| crystal | theory | remark | n-SBH [eV] |
|---|---|---|---|
| orthorhombic ScAlO₃ (100) with a cubic Ag (111) overlayer | ML-r²SCAN+rVV10 with HSE06 band edges | this method failed a lab check | 2.53 |
| hexagonal BN (0001) with a hexagonal Dy (101̄0) overlayer | ML-r²SCAN+rVV10 with HSE06 band edges | this method failed a lab check; 4f levels left out | 1.27 |
| monoclinic TaON (111̄) with a cubic RuAl (100) overlayer | ML-r²SCAN+rVV10 with HSE06 band edges | this method failed a lab check | 0.76 |
| tetragonal ZnAl₂Se₄ (100) with a tetragonal Hf₅Te₄ (110) overlayer | ML-r²SCAN+rVV10 with HSE06 band edges | this method failed a lab check | 0.76 |